Approximate values from a learned model for possibly hypothetical materials (not calculations):

ML-r²SCAN run on zinc indium tin arsenide (ZnIn2SnAs4) in Cmmm finished: hole polaron stabilization energy = 7 meV